Output of a DFT surrogate for real and hypothetical materials (not simulated directly)

Task: estimate the ML-DFT (r2SCAN) result for Ag2MnGeS4 (I-42m).
Answer: static relative permittivity 9.1